# Properties predicted by machine learning for possibly hypothetical materials

Q: What does ML-r2SCAN give for monoclinic K4Sr4U3In2O18 in P21, No. 4?
A: The estimated smallest direct gap is 2.04 eV.

Task: estimate the ML-r2SCAN+rVV10 result for monoclinic Ca8ZnH12C8O5 in P21, No. 4.
Answer: estimated smallest direct gap 2.51 eV

Q: What does ML-HSE06 give for triclinic Gd2LuZn2Si3O11N in P-1, No. 2?
A: The estimated smallest direct gap is 4.94 eV.

Q: What does ML-HSE06 give for monoclinic MgZnSc3SbS8 in P21/m, No. 11?
A: The estimated smallest direct gap is 2.37 eV.

Q: What does ML-HSE06 give for CsRb2Ga9 in I-4m2?
A: The estimated smallest direct gap is 0.71 eV.

Q: What does ML-r2SCAN give for InSi3N5 in R-3c?
A: The estimated smallest direct gap is 2.67 eV.

Task: estimate the ML-HSE06 result for tetragonal CsNa2PO4 in I-42m, No. 121.
Answer: estimated smallest direct gap 6.14 eV

Q: What does ML-r2SCAN+rVV10 give for orthorhombic TlPb2SbO4 in Pmn21, No. 31?
A: The estimated smallest direct gap is 2.21 eV.